Estimated by a model fitted to DFT

crystal; functional; remark; work of separation [J/m²]
P63/mmc Be(10-10) on Fm-3m YB12(111); estimated r2SCAN+rVV10; -; 3.92
Bi₄Se₃(0001) on top of Dy₂O₂Te(101); estimated r2SCAN+rVV10; this method failed a lab check: work of separation; 0.46